Machine-learning estimates for possibly hypothetical materials (not first-principles results)

We ran ML-HSEsol on KSe2 [I41/a] and found that its ε$_s$ is 7.

We ran ML-r2SCAN and r2SCAN+rVV10 on BaCu2SnOS3 [P1] and found that its ε$_s$ is 11.

When LiMnF$_3$ [R$\bar{3}$] is calculated with ML-r2SCAN+U and HSE06, the ε$_s$ is 8.

When lutetium oxyfluoride (LuOF) [Pa$\bar{3}$] is calculated with ML-r²SCAN, the ε$_s$ is 13.

We ran ML-r²SCAN on CdAl$_{12}$Sn$_5$O$_{24}$ [P1] and found that its ε$_s$ is 9.

When BaTaF7 [Pa-3] is calculated with ML-r2SCAN0, the ε$_s$ is 9.

When Pb2HfZrO6 [Cm] is calculated with ML-r²SCAN, the ε$_s$ is 81.

We ran ML-r2SCAN and r2SCAN+rVV10 on GeMo$_3$Se$_4$S$_4$ [P2$_1$] and found that its ε$_s$ is 12.

When LiYTe2 [C2/c] is calculated with ML-r²SCAN, the ε$_s$ is 21.

When MgZnO$_2$ [R$\bar{3}$m] is calculated with ML-r²SCAN, the ε$_s$ is 16.

When CsGdMnSe3 [Cmcm] is calculated with ML-r2SCAN+rVV10 and HSE06, the ε$_s$ is 10.

We ran ML-HSE on Ra$_3$Mo$_2$O$_9$ [C2/c] and found that its ε$_s$ is 29.